Task: estimate the ML-DFT-r2SCAN result for the (0001) surface of Sc2MoCo3 [P63/mmc].
Answer: surface energy γ 2.13 J m-2

Q: What does ML-DFT-r2SCAN give for a (001) slab of K2 Mg1 S4 Sn1 [C2/c]?
A: The surface energy γ is 0.30 J m-2.